Within ML-HSE06 + SOC, the interface of InxGa1−xAs (x = 0.5625) with GaAs on InP(001) (remark: this method failed a lab check) is found to have a VBM of In0.5625Ga0.4375As relative to GaAs of -0.15 eV. the interface of InxGa1−xP (x = 0.5) with Al0.5Ga0.5As0.875P0.125 on GaAs(001) was studied in ML-HSE06 + SOC (remark: this method failed a lab check), where its VBM of In0.5Ga0.5P relative to Al0.5Ga0.5As0.875P0.125 equals -0.15 eV. the interface of Al0.0625Ga0.9375As0.9375Sb0.0625 with AlAs on GaAs(001) was studied in ML-HSE06 + SOC (remark: this method failed a lab check), where its VBM of Al0.0625Ga0.9375As0.9375Sb0.0625 relative to AlAs equals 0.67 eV. Within ML-HSE06 + SOC, In0.25Al0.75N/ZnO on GaN(0001) (remark: this method failed a lab check) is found to have a VBM of In0.25Al0.75N relative to ZnO of -0.27 eV.